* largely disordered AlPt on amorphous Al2O3: ML-r²SCAN (remark: a learned potential made the glass; this method failed a lab check) effective work function 4.23 eV
* Cs6Na4SrGaSb5 (P63/mmc), Ga on Na's site: ML-r2SCAN+rVV10 with HSE06 band edges (remark: further charges may be stable) transition level above valence band (+1/0) 0.70 eV
* RhCuAg (No. 63): ML-r²SCAN predicted band gap 0.00 eV
* I41/amd Sn(100) on I-42d AgInTe2(110), fit 2: ML-r2SCAN+rVV10 with HSE06 band edges (remark: this method failed a lab check) electron barrier 0.24 eV
* Mg3Be4CdSi8P16 (No. 82): ML-HSE06 electronic permittivity 8.2
* BaCa5Te6 (C2/m): ML-r2SCAN and r2SCAN+rVV10 static permittivity 11.7
* orthorhombic Rh2O3(100) grown on pyroxene-type BiGaO3(010), lattice match 4: ML-r2SCAN+rVV10 with HSE06 band edges valence offset (film less substrate) 0.81 eV
* bilayer NiC2N2Se2: ML-r2SCAN+rVV10 (remark: this method failed a lab check) work of separation 0.231 J/m²
* Cd9Ga4Te11 (3 1 0) (No. 8): ML-r²SCAN surface energy 0.28 J/m²
* K2LiAl3F12 (No. 166), F_i: ML-HSE06 (remark: further charges may be stable) transition level above valence band (+1/0) 1.27 eV
* amorphous Cr oxynitride with 14% N: ML-r2SCAN+rVV10 (remark: a learned potential made the glass) Young's modulus 75 GPa
* ZnInPS (No. 160): ML-HSE06+D3 static permittivity 10.4
* MgHfRh2 (No. 225): ML-HSE06 predicted band gap 0.00 eV
* melt-quenched amorphous (Al2O3)0.449(BaO)0.261(ZrO2)0.145(GeO2)0.145: ML-r2SCAN+rVV10 (remark: a learned potential made the glass) Young's modulus 93 GPa
* LaZnSb (No. 156): ML-HSE06 with spin-orbit coupling predicted band gap 0.00 eV
* amorphous Sr41Al37Ti12Si10 oxide: an ML model of a learned potential density 3.62 g/cm³